Machine-learning estimates, not calculations

Formula	Symmetry	Case	Functional	Result
β-Ga2O3	-	La_Ga-Na_i pair	surrogate HSE06	reaction energy gain for La_Ga(0) + Na_i(+1) → La_Ga–Na_i(+1) 0.14 eV
bixbyite In2O3	-	Hf on In's site next to Te on O's site	ML-estimated HSE06	binding energy (attraction positive) for Hf_In(+1) + Te_O(+6) → Hf_In–Te_O(+7) -1.6 eV
monoclinic HfO2	P21/c	Se-on-O substitution with the O_i defect as its nearest neighbour	estimated HSE06	binding energy (positive if they attract) (between neutral defects) 1.67 eV
α-Al2O3	R-3c	Ga in place of one Al atom next to substitutional N on the O sublattice	ML-predicted HSE06	pair binding energy for a Fermi level at the valence band's top 0 eV
α-quartz SiO2	P3221	complex of substitutional cadmium on the silicon sublattice and zirconium in place of one silicon atom	surrogate HSE06	association energy for Cd_Si(+1) + Zr_Si(0) → Cd_Si–Zr_Si(+1) 0.51 eV
rock-salt MgO	-	single As atom replacing Mg and Sn at a site normally held by Mg on neighbouring sites	ML-estimated HSE06	pair binding energy for a Fermi level at the conduction band's bottom 1.2 eV
wurtzite GaN	P63mc	S_N-V_Ga pair	surrogate HSE06	energy lowering upon pairing, S_N(+1) + v_Ga(-2) → S_N–v_Ga(-1) 2.58 eV
β-Si3N4	P63/m	nearest-neighbor pair of oxygen in place of one nitrogen atom and bromine in place of one nitrogen atom	ML-HSE06	binding energy associated with Br_N(0) + O_N(-1) → Br_N–O_N(-1) 1.13 eV
zinc-blende ZnSe	-	first-neighbour pair formed by interstitial N and Te substituting for Se	ML-predicted HSE06	equilibrium binding energy at the conduction band's bottom 0.16 eV
4H-SiC	P63mc	B on C's site next to interstitial Cr	ML-HSE06	neutral complex dissociation energy 2.96 eV
zinc-blende GaP	F-43m	nearest-neighbour configuration of the W-on-Ga substitution and the Mo_Ga substitutional defect	ML-HSE06	binding energy (positive if they attract) (Mo_Ga(-1) + W_Ga(0) → Mo_Ga–W_Ga(-1)) 0.5 eV
zinc-blende ZnS	F-43m	Al on Zn's site next to interstitial Cu	surrogate HSE06	energy released by the reaction Al_Zn(+1) + Cu_i(+1) → Al_Zn–Cu_i(+2) -0.37 eV
InGaZnO4	P2/m	V_O-Be_i pair, an ordered alloy	ML-predicted HSE06	binding energy with pair and constituents neutral 0.64 eV
monoclinic ZrO2	-	F on O's site next to Fe on Zr's site	ML-HSE06	complex binding energy for total charge 0 0.39 eV
bixbyite Y2O3	-	nearest-neighbor pair of a F interstitial and Li at an Y site	ML-estimated HSE06	binding energy (positive if they attract) (Li_Y(-1) + F_i(-1) → Li_Y–F_i(-2)) 0.61 eV
hafnon (HfSiO4)	-	Sc at a site normally held by Si with Na on the Si sublattice as its nearest neighbour	estimated HSE06	binding energy evaluated at the conduction band's bottom -0.92 eV